Machine-learning estimates, not calculations

| formula | symmetry | system | theory | remark | result |
|---|---|---|---|---|---|
| Si-I | - | nearest-neighbor pair of a K_i interstitial and a Te atom occupying a Si site | estimated HSE06 | - | binding energy (positive if they attract) (Te_Si(+1) + K_i(+1) → Te_Si–K_i(+2)) -0.21 eV |
| alpha-Ge | - | Cr on Ge's site next to S on Ge's site | ML-estimated HSE06 | - | binding energy for Cr_Ge(0) + S_Ge(0) → Cr_Ge–S_Ge(0) 0.77 eV |
| monoclinic HfO2 | - | Re_Hf-Ti_Hf pair | estimated HSE06 | shallow levels aren't counted | transition level above valence band (+2/+1) 2.62 eV |
| 4H-SiC | P63mc | Si substituting for C paired with Sb at a site normally held by C at nearest-neighbour distance | ML-predicted HSE06 | - | energy gain upon Sb_C(+1) + Si_C(0) → Sb_C–Si_C(+1) -0.12 eV |
| wurtzite GaN | - | 1NN complex of substitutional As on the N site with one Br atom in place of a host N atom | estimated HSE06 | - | binding energy (positive if they attract) (As_N(0) + Br_N(+2) → As_N–Br_N(+2)) 0.06 eV |
| periclase (MgO) | - | interstitial Cl beside a V_O vacancy | estimated HSE06 | - | binding energy (positive if they attract) (v_O(0) + Cl_i(-1) → v_O–Cl_i(-1)) 0.96 eV |
| 2H-AlN | - | Nb atom occupying an Al site paired with substitutional P on the Al sublattice | ML-predicted HSE06 | shallow levels aren't counted | location of ε(0/-1) above the valence band edge 4.73 eV |
| zinc-blende SiGe | - | Nb on Si's site next to P on Si's site, an ordered alloy | surrogate HSE06 | - | defect-pair binding energy for Nb_Si(+1) + P_Si(+1) → Nb_Si–P_Si(+2) -0.2 eV |